These calculated values have been blurred a little, so none is exact

bixbyite scandia, diffusion of interstitial Ti, charge state +2, unpaired electrons: 2; approximate hybrid DFT (HSE06); migration barrier (in all three dimensions) 2.47 eV
zinc-blende boron nitride, diffusion of interstitial Cl, charge state +1; approximate hybrid DFT (HSE06); migration barrier (in all three dimensions) 2.75 eV